Ga6 Si1 Ta4 Zr6 (space group P4mm)
functional: ML-r²SCAN+rVV10
elastic shear modulus: 83 GPa

vaterite-type gadolinium orthoborate (space group C2/c), Mg_Gd, at the defect's most favorable μ limit
functional: ML-r²SCAN with HSE06 band edges
remark: further charges may be stable
energy of defect formation with the Fermi level at the gap centre: 0.14 eV